Estimates from a network trained on simulations for materials that may not exist (not first-principles results):

Calculations on cubic Mg3NF3(100) with an orthorhombic Ni2Ge(100) overlayer with ML-r2SCAN+rVV10 with HSE06 band edges (remark: this method failed a lab check) yield a φ_Bn of 2.69 eV.
With ML-r2SCAN+rVV10 with HSE06 band edges, we obtain for Pnma TiSi(110) on F-43m AlP(110) (remark: this method failed a lab check) a φ_Bn of 0.71 eV.
With ML-r2SCAN+rVV10 with HSE06 band edges, we obtain for tetragonal SnO2(100) with a cubic Au(100) overlayer, coincidence cell 2 (remark: this method failed a lab check) a φ_Bn of -0.26 eV.
With ML-r2SCAN+rVV10 with HSE06 band edges, we obtain for tetragonal AgInS2(110) with a tetragonal NbAs(101) overlayer (remark: this method failed a lab check) a φ_Bn of 0.06 eV.
With ML-r2SCAN+rVV10 with HSE06 band edges, we obtain for P63/mmc CrSb(0001) on Fm-3m Li3Sb(111) (remark: this method failed a lab check) a φ_Bn of 0.57 eV.
Calculations on orthorhombic BaCO3(101) with a cubic RuAl(100) overlayer with ML-r2SCAN+rVV10 with HSE06 band edges (remark: this method failed a lab check) yield a φ_Bn of 2.38 eV.
Calculations on P6422 TaSi2(10-10) on C2/m Ga4GeO8(001) with ML-r2SCAN+rVV10 with HSE06 band edges (remark: this method failed a lab check) yield a φ_Bn of 0.46 eV.
With ML-r2SCAN+rVV10 with HSE06 band edges, we obtain for P63/mmc Ti(0001) on P42/mnm SnO2(100) (remark: this method failed a lab check) a φ_Bn of -0.59 eV.
Calculations on cubic GaP(110) with a hexagonal Ta2GaC(0001) overlayer with ML-r2SCAN+rVV10 with HSE06 band edges (remark: this method failed a lab check) yield a φ_Bn of 0.94 eV.
With ML-r2SCAN+rVV10 with HSE06 band edges, we obtain for tetragonal LaCuOSe(101) with a cubic AuZn(100) overlayer, coincidence cell 3 (remark: this method failed a lab check) a φ_Bn of 1.50 eV.
With ML-r2SCAN+rVV10 with HSE06 band edges, we obtain for tetragonal Bi2O2Se(103) with a cubic HfC(100) overlayer (remark: this method failed a lab check) a φ_Bn of -0.22 eV.
With ML-r2SCAN+rVV10 with HSE06 band edges, we obtain for monoclinic Bi2Se3O10(100) with a hexagonal V2AlC(0001) overlayer, coincidence cell 3 (remark: this method failed a lab check) a φ_Bn of 1.66 eV.
With ML-r2SCAN+rVV10 with HSE06 band edges, we obtain for trigonal Ge2Sb2Te5(0001) with a hexagonal MoN(10-10) overlayer (remark: this method failed a lab check) a φ_Bn of -0.05 eV.
With ML-r2SCAN+rVV10 with HSE06 band edges, we obtain for cubic BP(111)A with a hexagonal NiSb(10-11) overlayer, coincidence cell 3 (remark: this method failed a lab check) a φ_Bn of 1.31 eV.
With ML-r2SCAN+rVV10 with HSE06 band edges, we obtain for tetragonal HfSiO4(101) with a cubic PdAs2(110) overlayer (remark: this method failed a lab check) a φ_Bn of 4.25 eV.
Calculations on P-6m2 TaN(10-10) on R-3m LiRhO2(10-14) with ML-r2SCAN+rVV10 with HSE06 band edges (remark: this method failed a lab check) yield a φ_Bn of 1.95 eV.
With ML-r2SCAN+rVV10 with HSE06 band edges, we obtain for P63/mmc Co(0001) on Fd-3m Gd2Sn2O7(110) (remark: this method failed a lab check; 4f levels left out) a φ_Bn of 1.42 eV.
With ML-r2SCAN+rVV10 with HSE06 band edges, we obtain for orthorhombic Cu2MgSiS4(010) with a cubic Al(111) overlayer (remark: this method failed a lab check) a φ_Bn of 1.43 eV.
Calculations on tetragonal SrS2(112) with a cubic SrPd2(100) overlayer with ML-r2SCAN+rVV10 with HSE06 band edges (remark: this method failed a lab check) yield a φ_Bn of 1.00 eV.
Calculations on tetragonal AgInSe2(110) with a hexagonal Ti2AlC(0001) overlayer with ML-r2SCAN+rVV10 with HSE06 band edges (remark: this method failed a lab check) yield a φ_Bn of -0.36 eV.
Calculations on Pm-3m RuAl(100) on P42/mnm MgTa2O6(100) with ML-r2SCAN+rVV10 with HSE06 band edges (remark: this method failed a lab check) yield a φ_Bn of 0.98 eV.
Calculations on SiC(110) (F-43m) with a monoclinic NbAs2(001) overlayer with ML-r2SCAN+rVV10 with HSE06 band edges (remark: this method failed a lab check) yield a φ_Bn of 0.63 eV.
Calculations on cubic ZnSe(110) with a cubic NiSi2(111) overlayer with ML-r2SCAN+rVV10 with HSE06 band edges (remark: this method failed a lab check) yield a φ_Bn of 0.91 eV.
Calculations on cubic Na2Se(111) with a cubic Nb3Al2C(110) overlayer with ML-r2SCAN+rVV10 with HSE06 band edges (remark: this method failed a lab check) yield a φ_Bn of 0.32 eV.